Q: What does ML-r2SCAN+rVV10 give for amorphous C33H36W31 at 2.100 g/cm³ (remark: a learned potential made the glass)?
A: The elastic modulus is 188 GPa.

Task: estimate the ML-r2SCAN+rVV10 result for BLiSiOx glass (B:Li:Si = 38:32:30) (remark: a learned potential made the glass).
Answer: elastic modulus 54 GPa

Task: estimate the ML-r2SCAN+rVV10 result for amorphous As20Si11S46Se23 (remark: a learned potential made the glass).
Answer: elastic modulus 12.4 GPa

Task: estimate the ML-r2SCAN+rVV10 result for aluminum barium oxide glass (Ba/(Al+Ba) = 0.19) (remark: a learned potential made the glass).
Answer: elastic modulus 97 GPa

Q: What does ML-r2SCAN+rVV10 give for lanthanum boron oxide glass (La0.96B0.04O1.5) (remark: a learned potential made the glass)?
A: The elastic modulus is 75 GPa.

Task: estimate the ML-r2SCAN+rVV10 result for W–B–N glass (59 at.% W, 21 at.% B and 20 at.% N, 3.055 g/cc) (remark: a learned potential made the glass).
Answer: elastic modulus 457 GPa

Q: What does ML-r2SCAN+rVV10 give for WGeLaAlOx glass (W:Ge:La:Al = 56:34:5:5) (remark: a learned potential made the glass)?
A: The elastic modulus is 39.1 GPa.

Q: What does ML-r2SCAN+rVV10 give for Ga–Ge–Se glass (15 at.% Ga, 25 at.% Ge and 60 at.% Se) (remark: a learned potential made the glass)?
A: The elastic modulus is 25.9 GPa.

Q: What does ML-r2SCAN+rVV10 give for Ge–Si–Te glass (16 at.% Ge, 20 at.% Si and 64 at.% Te) (remark: a learned potential made the glass)?
A: The elastic modulus is 19.3 GPa.

Task: estimate the ML-r2SCAN+rVV10 result for amorphous Sb79Ga21 oxide (remark: a learned potential made the glass).
Answer: elastic modulus 85 GPa

Task: estimate the ML-r2SCAN+rVV10 result for amorphous Al49Ta40Si11 oxide (remark: a learned potential made the glass).
Answer: elastic modulus 106 GPa

Task: estimate the ML-r2SCAN+rVV10 result for amorphous Ge6Te84Se10 (remark: a learned potential made the glass).
Answer: elastic modulus 18.6 GPa

Q: What does ML-r2SCAN+rVV10 give for BiNbSiOx glass (Bi:Nb:Si = 50:36:14) (remark: a learned potential made the glass)?
A: The elastic modulus is 58 GPa.

Task: estimate the ML-r2SCAN+rVV10 result for HfYSiOx glass (Hf:Y:Si = 49:47:4) (remark: a learned potential made the glass).
Answer: elastic modulus 129 GPa

Task: estimate the ML-DFT (r2SCAN) result for Zr–N glass (58 at.% Zr and 42 at.% N) (remark: a learned potential made the glass; the modulus is about 15% above a fully relaxed glass's).
Answer: elastic modulus 178 GPa

Task: estimate the ML-DFT (r2SCAN) result for W–Ni–N glass (52 at.% W, 14 at.% Ni and 34 at.% N) (remark: a learned potential made the glass; the modulus is about 15% above a fully relaxed glass's).
Answer: elastic modulus 211 GPa

Task: estimate the ML-r2SCAN+rVV10 result for ZrYNbOx glass (Zr:Y:Nb = 74:18:8) (remark: a learned potential made the glass).
Answer: elastic modulus 132 GPa

Q: What does ML-DFT (r2SCAN) give for SiB glass (remark: a learned potential made the glass; the modulus is about 15% above a fully relaxed glass's)?
A: The elastic modulus is 119 GPa.

Q: What does ML-r2SCAN+rVV10 give for amorphous Sb10In10Ge9Te71 (remark: a learned potential made the glass)?
A: The elastic modulus is 22.0 GPa.

Task: estimate the ML-r2SCAN+rVV10 result for BiNbAlOx glass (Bi:Nb:Al = 58:28:14) (remark: a learned potential made the glass).
Answer: elastic modulus 59 GPa

Q: What does ML-r2SCAN+rVV10 give for niobium yttrium oxide glass (Y/(Nb+Y) = 0.05) (remark: a learned potential made the glass)?
A: The elastic modulus is 66 GPa.

Task: estimate the ML-r2SCAN+rVV10 result for amorphous Hf50Ti43Y7 oxide (remark: a learned potential made the glass).
Answer: elastic modulus 135 GPa

Q: What does ML-r2SCAN+rVV10 give for zinc silicon tungsten oxide glass (Si/(Zn+Si+W) = 0.14, W/(Zn+Si+W) = 0.09) (remark: a learned potential made the glass)?
A: The elastic modulus is 81 GPa.

Q: What does ML-r2SCAN+rVV10 give for WBaGeOx glass (W:Ba:Ge = 72:16:12) (remark: a learned potential made the glass)?
A: The elastic modulus is 35.3 GPa.